Surrogate-model predictions

corundum (Al2O3), defect pair of N at an interstitial site and a K-on-Al substitution (N_{i}–K_{Al}) by ML-estimated HSE (remark: shallow levels aren't counted) => acceptor ionization energy (0/1-) 2.42 eV
zinc-blende BAs (space group F-43m, No. 216), Sb hopping between interstitial positions, charge state +1 by ML-predicted r²SCAN => migration barrier 1.62 eV
4H-SiC (space group P63mc, No. 186), vacancy-assisted diffusion of substitutional As on Si sites, charge state -1 by ML-estimated r²SCAN => migration barrier 3.87 eV
diamond cubic Si (space group Fd-3m), interstitial Li next to interstitial Si by estimated HSE (remark: shallow levels aren't counted) => acceptor ionization energy (0/1-) 0.88 eV
beta-Si3N4, defect pair of a Hf-on-Si substitution and a Ba-on-Si substitution (Hf_{Si}–Ba_{Si}) by ML-predicted HSE => binding energy of the complex ((Ba_{Si}–Hf_{Si})^1- formed from Ba_{Si}^1- + Hf_{Si}^0, > 0 is attractive) 0.57 eV
HfSiO4 (space group I41/amd, No. 141), defect pair of a Nb-on-Si substitution and a Mg-on-Hf substitution (Nb_{Si}–Mg_{Hf}) by estimated HSE => binding energy of the complex ((Mg_{Hf}–Nb_{Si})^1- formed from Mg_{Hf}^2- + Nb_{Si}^1+, > 0 is attractive) 1.13 eV
BN (space group F-43m), Sn on B's site next to interstitial Na by ML-HSE => binding energy of the complex ((Sn_{B}–Na_{i})^1+ formed from Sn_{B}^0 + Na_{i}^1+, > 0 is attractive) 0.8 eV
α-quartz SiO2, defect pair of Be at an interstitial site and a N-on-O substitution (Be_{i}–N_{O}) by ML-predicted HSE => binding energy of the complex (neutral pair from neutral constituents, > 0 is attractive) 2.79 eV
monoclinic HfO2 (space group P21/c, No. 14), defect pair of vanadium at an interstitial site and a F-on-O substitution by ML-HSE => binding energy of the complex ((F_{O}–vanadium_{i})^0 formed from F_{O}^1+ + vanadium_{i}^1-, > 0 is attractive) 0.49 eV
zinc-blende GaAs (space group F-43m, No. 216), defect pair of F at an interstitial site and a Sc-on-Ga substitution (F_{i}–Sc_{Ga}) by surrogate HSE => binding energy of the complex (EF at the CBM, > 0 is attractive) 0.39 eV
β-Ga2O3, defect pair of a native O interstitial and a Re-on-Ga substitution (O_{i}–Re_{Ga}) by surrogate HSE (remark: shallow levels aren't counted) => acceptor ionization energy (0/1-) 3.48 eV
zircon (ZrSiO4), defect pair of the Si vacancy and a W-on-Zr substitution (V_{Si}–W_{Zr}) by estimated HSE (remark: shallow levels aren't counted) => (2+/1+) thermodynamic transition level above the valence band edge 0.91 eV
monoclinic ZrO2 (space group P21/c, No. 14), defect pair of vanadium at an interstitial site and a Fe-on-Zr substitution by ML-estimated HSE => binding energy of the complex (neutral pair from neutral constituents, > 0 is attractive) 4.37 eV
hexagonal GaN, defect pair of a Zn-on-Ga substitution and a Te-on-N substitution (Zn_{Ga}–Te_{N}) by ML-estimated HSE => binding energy of the complex ((Te_{N}–Zn_{Ga})^1+ formed from Te_{N}^1+ + Zn_{Ga}^0, > 0 is attractive) 1.5 eV
2H-WS2 (space group P63/mmc, No. 194), defect pair of the W vacancy and a Re-on-W substitution (V_{W}–Re_{W}) by surrogate HSE (remark: shallow levels aren't counted) => (2-/3-) thermodynamic transition level above the valence band edge 1.5 eV
α-quartz GeO2, defect pair of K at an interstitial site and a Ga-on-Ge substitution (K_{i}–Ga_{Ge}) by estimated HSE => binding energy of the complex (neutral pair from neutral constituents, > 0 is attractive) 5.14 eV
zinc-blende ZnS (space group F-43m, No. 216), vacancy-assisted diffusion of substitutional Cu on Zn sites, charge state -2 by estimated HSE => migration barrier 1.39 eV
w-AlN, defect pair of a Mg-on-Al substitution and a Ga-on-N substitution (Mg_{Al}–Ga_{N}) by surrogate HSE (remark: shallow levels aren't counted) => (2+/1+) thermodynamic transition level above the valence band edge 1.58 eV
hexagonal La2O3 (space group P-3m1), C on La's site next to a vacancy of O by ML-HSE => binding energy of the complex ((C_{La}–V_{O})^5- formed from C_{La}^5- + V_{O}^0, > 0 is attractive) 1.06 eV
bulk 2H-WSe2 (space group P63/mmc, No. 194), Sb hopping between interstitial positions, charge state +3 by estimated HSE => migration barrier 1.55 eV
zinc-blende GaP, defect pair of a Zn-on-Ga substitution and a Si-on-P substitution (Zn_{Ga}–Si_{P}) by estimated HSE (remark: shallow levels aren't counted) => (1-/2-) thermodynamic transition level above the valence band edge 0.6 eV
ZrHfO4 (space group Pc, No. 7), defect pair of Cu at an interstitial site and a W-on-Hf substitution (Cu_{i}–W_{Hf}), alloy with ordered site occupancy by estimated HSE => binding energy of the complex (EF at midgap, > 0 is attractive) 0.17 eV
rhombohedral perovskite AlLaO3, defect pair of a Re-on-La substitution and a Hf-on-Al substitution (Re_{La}–Hf_{Al}) by ML-predicted HSE (remark: shallow levels aren't counted) => (2+/1+) thermodynamic transition level above the valence band edge 3.51 eV
C (space group Fd-3m, No. 227), defect pair of a substitutional Bi dopant and a substitutional As dopant (Bi_{C}–As_{C}) by ML-estimated HSE (remark: shallow levels aren't counted) => (2+/1+) thermodynamic transition level below the conduction band edge 3.44 eV